About these data: all values are estimated by a machine-learned model of the named method and are neither calculated nor measured. Some random noise has been added.

Note on the Bi–Cl complex (Bi_Zn–Cl_S) in cubic zinc(II) sulfide: pairing energy for neutral pair from neutral constituents (> 0 is attractive) with estimated HSE is 1.3 eV.
In this work, the Eb (neutral pair from neutral constituents, positive = bound) for Sb on O's site next to interstitial Ta in rhombohedral LaAlO3 (R-3c) at the estimated HSE level is 4.5 eV.
We consider a complex of a vanadium substitutional on Al and the Fe interstitial in AlN (aluminium nitride), for which the estimated HSE E_bind for neutral pair from neutral constituents (energy released on pairing) is 1.14 eV.
The estimated HSE number for the binding energy of the complex (positive if bound) for neutral pair from neutral constituents of the Hf–Mg complex (Hfᵢ–Mg_Be) in bromellite (beryllium monoxide) is 0.1 eV.
In this work, the binding energy (positive if they attract) (between neutral defects) for the F-F pair (F<sub>O</sub>–F<sub>O</sub>) in wurtzite BeO at the estimated HSE level is about 0.6 eV.
Property: binding energy (positive if they attract) (between neutral defects); system: the Au(i)-Hf(i) complex in cubic Cu2O (Pn-3m, no. 224); estimated HSE value: 2.3 eV.
Estimated HSE association energy (energy released on pairing, with all species neutral) for 1L-MoS$_2$ with a single Al adatom sitting right next to the Zn-on-Mo substitution: 2.8 eV.
Estimated HSE E_b (> 0 is attractive) for neutral defects for the (La_Al + Ru_i) complex in B3 AlAs: 0.62 eV.
We report the estimated HSE association energy (energy released on pairing, with all species neutral) for an extra Zn atom on the monolayer immediately neighbouring the Ti adatom in 1L-MoTe$_2$ as about 1.3 eV.
Applied to interstitial Pt next to interstitial vanadium in 3C-SiC (F-43m), estimated HSE gives the association energy for neutral pair from neutral constituents (positive = bound) as 2.1 eV.
Estimated HSE puts the pair binding energy for neutral defects (isolated defects minus complex) for substitutional Nb on the Ga site adjacent to the Zn vacancy in InGaZnO4 (IGZO) (P2/m, an ordered alloy) at 3.88 eV.
For reference, the estimated HSE binding energy (positive if they attract) (between neutral defects) for the (Co<sub>i</sub> + Ta<sub>i</sub>) complex in Si<sub>2</sub>N<sub>2</sub>O (disilicon dinitride oxide) (Cmc2<sub>1</sub>) is 2.43 eV.
